| formula | symmetry | system | method | remark | result |
|---|---|---|---|---|---|
| ε-Cu15Si4 | - | (310) slab | ML-DFT (r2SCAN) | - | r2SCAN Ead(OH) -0.70 eV |
| Rh | Fm-3m | dilute In solute | ML-DFT (r2SCAN) | - | ΔH_sol (elemental solute reference) -0.41 eV |
| amorphous ZrO2–crystalline Mo3HfC4 interface, with 7 O/nm² at the interface | - | - | ML-DFT (r2SCAN) | a learned potential made the glass | work of adhesion Wad for rigid separation 3.12 J/m² |
| CrNbMoO7 (chromium niobium molybdenum oxide) | P-1 | (011) slab, from the bulk band edges | ML-r2SCAN+U | - | ionisation energy 7.98 eV |